Approximate values from a learned model for known or invented materials (not simulated directly)

ML-r2SCAN+rVV10 shifted to the HSE06 gap gives cadmium zinc chromium oxide (Cd2ZnCrO6) (P4mm) a predicted energy difference ΔE (absorption onset minus band gap) of 0.197 eV. ML-r2SCAN+rVV10 shifted to the HSE06 gap predicts that Cs2CaMgAg2S4 (I-4m2) has a predicted energy difference ΔE (absorption onset minus band gap) of 0.201 eV. ML-r2SCAN+rVV10 shifted to the HSE06 gap predicts that C14H26Cl4Hg2In2Se4P2S2 (P-1) has a predicted energy difference ΔE (absorption onset minus band gap) of 0.120 eV. ML-r2SCAN shifted to the HSE06 gap gives LiZnBe5BO8 (P-42m) a predicted energy difference ΔE (absorption onset minus band gap) of 0.136 eV. ML-r2SCAN+rVV10 shifted to the HSE06 gap gives Rb2PtBr2Cl4 (I4/mmm) a predicted energy difference ΔE (absorption onset minus band gap) of 0.781 eV. ML-r2SCAN+U shifted to the HSE06 gap predicts that LaCrSnO6 (Cc) has a predicted energy difference ΔE (absorption onset minus band gap) of 0.067 eV. ML-r2SCAN+U shifted to the HSE06 gap gives Ni7(TeO3)6Cl2 (R-3) a predicted energy difference ΔE (absorption onset minus band gap) of 0.125 eV. ML-r2SCAN+rVV10 shifted to the HSE06 gap predicts that potassium mercury indium telluride (KHg2InTe4) (I222) has a predicted energy difference ΔE (absorption onset minus band gap) of 0.539 eV. ML-r2SCAN+rVV10 shifted to the HSE06 gap gives potassium lithium rhodium chloride (K2LiRhCl6) (P-3m1) a predicted energy difference ΔE (absorption onset minus band gap) of 0.258 eV. ML-r2SCAN shifted to the HSE06 gap predicts that Ca3Ga6P8 (P4332) has a predicted energy difference ΔE (absorption onset minus band gap) of 0.262 eV. ML-r2SCAN shifted to the HSE06 gap gives calcium zinc palladium fluoride (Ca4Zn3Pd2F20) (C2/m) a predicted energy difference ΔE (absorption onset minus band gap) of 0.147 eV. ML-r2SCAN+rVV10 shifted to the HSE06 gap predicts that C18H14Br4N2O6 (P-1) has a predicted energy difference ΔE (absorption onset minus band gap) of 0.063 eV. ML-r2SCAN+U shifted to the HSE06 gap gives lanthanum chromium scandium oxide (LaCr3Sc4O12) (Im-3) a predicted energy difference ΔE (absorption onset minus band gap) of 0.228 eV. ML-r2SCAN+U shifted to the HSE06 gap predicts that Co6GeCO16 (P-42_1c) has a predicted energy difference ΔE (absorption onset minus band gap) of 0.124 eV. ML-r2SCAN+rVV10 shifted to the HSE06 gap predicts that thallium copper cadmium bromide (Tl2CuCdBr6) (C2/m) has a predicted energy difference ΔE (absorption onset minus band gap) of 0.106 eV. ML-r2SCAN+rVV10 shifted to the HSE06 gap predicts that sodium scandium bismuth oxide (Na2Sc3Bi3O10) (Cmcm) has a predicted energy difference ΔE (absorption onset minus band gap) of 0.583 eV. ML-r2SCAN shifted to the HSE06 gap predicts that Pr2NBr3 (Ibam) (remark: 4f levels left out) has a predicted energy difference ΔE (absorption onset minus band gap) of 0.322 eV. ML-r2SCAN+rVV10 shifted to the HSE06 gap gives NaSrAsS4 (Ama2) a predicted energy difference ΔE (absorption onset minus band gap) of 0.577 eV. ML-r2SCAN+rVV10 shifted to the HSE06 gap gives cesium gadolinium yttrium sulfide (Cs2GdYS4) (P-3m1) a predicted energy difference ΔE (absorption onset minus band gap) of 0.406 eV. ML-r2SCAN+rVV10 shifted to the HSE06 gap predicts that rubidium zinc tin bromide (Rb2ZnSnBr6) (R-3) has a predicted energy difference ΔE (absorption onset minus band gap) of 0.613 eV. ML-r2SCAN+rVV10 shifted to the HSE06 gap gives Ra2Pb(OH)6 (R-3) a predicted energy difference ΔE (absorption onset minus band gap) of 0.253 eV. ML-r2SCAN shifted to the HSE06 gap + SOC gives sodium thallium zirconium bromide (NaTlZrBr6) (P-31c) a predicted energy difference ΔE (absorption onset minus band gap) of 0.147 eV. ML-r2SCAN+rVV10 shifted to the HSE06 gap gives RbAm2TlV2S8 (Pc) a predicted energy difference ΔE (absorption onset minus band gap) of 0.047 eV. ML-r2SCAN+rVV10 shifted to the HSE06 gap gives CuCsUSe3 (Cmcm) a predicted energy difference ΔE (absorption onset minus band gap) of 0.260 eV.